Estimates, from a fitted model

# ML-estimated melting temperature [kelvin]; ML-estimated enthalpy of formation ΔH_f [eV per atom]; ML-estimated thermal conductivity [W/(m K)]
Ce₃Ni₄Sn₅: 1436 -0.63 7.5
NiPdSi: 1411 -0.61 20
HfCoB: 2124 -0.69 21
Sr₂CdCl₂F₄: 1238 -3.23 1.4
Tb₂₆Ru₈P₉: 1530 -0.91 1.5
Ca2Se3: 1324 -1.71 1.7
NaV₂CrO₆: 1774 -2.47 3.5
Sr₂CrTa₀.₈₅Nb₀.₁₅O₆: 2668 -3.14 3.3